Rough figures, taken from calculations and perturbed at random

[approximate HSE06] monoclinic HfO2, La_Hf substitutional defect and Ta at a site normally held by Hf on neighbouring sites (remark: the host may rearrange around La_Hf–Ta_Hf(+2)): transition level for +2/+1 relative to the VBM = -0.42 eV